Surrogate-model predictions

Formula & Case & Method & Remark & (2+/+) double donor level above the valence band [eV] \\
\hline
ferroelectric orthorhombic hafnia & complex of a Cu interstitial defect and Te on the O site & ML-estimated HSE06 & shallow levels aren't counted & 2.25 \\